As4S4 (arsenic monosulfide) in No. 14, point defect Cu_{i} by an ML model of the study of a defect (r2SCAN+rVV10, against HSE06's band edges) (remark: further charges may be stable) -> ΔH_f of the defect at E_F = E_VBM + E_g/2 in its most favorable growth limit 1.1 eV